Surrogate-model predictions

| Crystal | Symmetry | System | Theory | Remark | Result |
|---|---|---|---|---|---|
| silicon | - | Au_Si-Sn_Si complex | ML-predicted HSE06 | - | reaction energy gain for Au_Si(+1) + Sn_Si(0) → Au_Si–Sn_Si(+1) 0.29 eV |
| zinc-blende SiGe | F-43m | one Sn atom in place of a host Ge atom in the first coordination shell of the Zn_Si substitutional defect, an ordered alloy | ML-estimated HSE06 | - | energy gain upon Sn_Ge(0) + Zn_Si(-2) → Sn_Ge–Zn_Si(-2) -0.03 eV |
| h-BN | P63/mmc | interstitial lithium beside an oxygen atom occupying a nitrogen site | ML-predicted HSE06 | - | neutral binding energy 2.17 eV |
| SiC | - | Sc atom at an interstitial site, q = +1, 4H | surrogate r2SCAN | - | diffusion barrier 2.59 eV |
| baddeleyite (ZrO2) | - | nearest-neighbor pair of a Cr_i interstitial and a Co atom at an interstitial site | ML-estimated HSE06 | shallow levels aren't counted | ε(-1/-2) above the valence band maximum 5.05 eV |
| orthorhombic Si2N2O | - | Al on the Si site paired with Te on the N site | surrogate HSE06 | shallow levels aren't counted | +2/+1 level, VBM-referenced 0.51 eV |
| α-quartz SiO2 | - | Be interstitial beside Hf substituting for Si | ML-predicted HSE06 | - | binding energy when E_F lies at mid-gap 0.35 eV |
| HfO2 | P21/c | P_O bound to a nearest-neighbour O vacancy carrying total charge +1, monoclinic | ML-estimated r2SCAN | - | energy barrier for diffusion (excluding formation) 2.59 eV |
| HfZrO4 | Pc | Zr_Hf substitutional defect and substitutional Be on the Hf site side by side, an ordered alloy | ML-predicted HSE06 | shallow levels aren't counted | ε(+1/0) − E_V 0.9 eV |
| zinc-blende GaAs | - | Li atom at an interstitial site beside an As vacancy | surrogate HSE06 | - | energy released by the reaction v_As(-1) + Li_i(+1) + 2 e⁻ → v_As–Li_i(-2) 0.98 eV |
| Ga2O3 | - | I_i carrying total charge +1, β-phase | ML-estimated r2SCAN | - | diffusion barrier 0.35 eV |
| rutile TiO2 | - | Ca atom occupying a Ti site next to a C interstitial | ML-HSE06 | - | binding energy at E_F = mid-gap 0.75 eV |
| hafnon (HfSiO4) | - | 1NN complex of the Ga_Hf substitutional defect with Al at a site normally held by Hf | ML-predicted HSE06 | shallow levels aren't counted | transition level for +1/0 relative to the VBM 0.3 eV |
| CdTe | F-43m | +3 state of mobile interstitial Y, zinc-blende | estimated r2SCAN | - | hopping barrier for long-range diffusion 1.06 eV |
| Al2O3 | - | As in interstitial configuration in charge state 0, θ-phase | surrogate HSE06 | - | migration barrier 0.22 eV |
| wurtzite GaN | - | nearest-neighbour pair of Co at an interstitial site and substitutional Mg on the Ga site | ML-HSE06 | - | fixed-charge binding energy (q = 0) 0.77 eV |
| rutile GeO2 | - | F_O-N_i pair | ML-estimated HSE06 | - | binding energy (positive if they attract) (F_O(+1) + N_i(+1) → F_O–N_i(+2)) -0.12 eV |
| Ge | - | Ti atom at an interstitial site in the 0 charge state, diamond-cubic | ML-predicted r2SCAN | - | migration barrier 1.2 eV |
| 2H-MoS2 | P63/mmc | complex of rhenium in place of one molybdenum atom and a Sn_Mo substitution | ML-HSE06 | - | equilibrium binding energy at mid-gap 0.85 eV |
| bixbyite In2O3 | Ia-3 | nearest-neighbour pair of Be at a site normally held by In and substitutional F on the O site | estimated HSE06 | - | binding energy for Be_In(-1) + F_O(+1) → Be_In–F_O(0) 0.9 eV |
| WSe2 | P63/mmc | migration of interstitial Ru, bulk 2H, charge +2 | surrogate r2SCAN | - | diffusion barrier 1.33 eV |
| zinc-blende BAs | - | vacant B site next to Mg substituting for B | ML-estimated HSE06 | shallow levels aren't counted | ε(-2/-3) − E_V 1.65 eV |
| cubic Y2O3 | Ia-3 | Ge on Y's site next to Sb on Y's site | ML-estimated HSE06 | shallow levels aren't counted | transition level for -1/-3 relative to the VBM 4.9 eV |
| wurtzite AlN | - | tantalum substituting for aluminum next to an Y_Al substitution | ML-HSE06 | - | binding energy (positive if they attract) (between neutral defects) 0.39 eV |